Estimated by a model fitted to DFT

| formula | space group | case | method | result |
|---|---|---|---|---|
| tungstenite (WS2) | P63/mmc | K on the W site next to Zr replacing a W atom | ML-estimated HSE06 | fixed-charge binding energy (q = -2) 0.69 eV |
| SnO2 | P42/mnm | Cr migration by the interstitial mechanism, rutile, charge +2 | ML-r2SCAN | hopping barrier for long-range diffusion 0.87 eV |
| zinc-blende GaAs | - | S_As substitutional defect with the F interstitial as its nearest neighbour | estimated HSE06 | fixed-charge binding energy (q = 0) 0.54 eV |
| InP | F-43m | interstitial Lu diffusion, zinc-blende, charge +1 | ML-predicted r2SCAN | activation energy for migration 1.21 eV |